ML estimates for known or invented materials (not first-principles results):

orthorhombic Nb$_3$ZnH in #64, diffusion of interstitial H, path: the easiest
functional: ML-r²SCAN on a learned potential's paths
migration barrier: 0.8 eV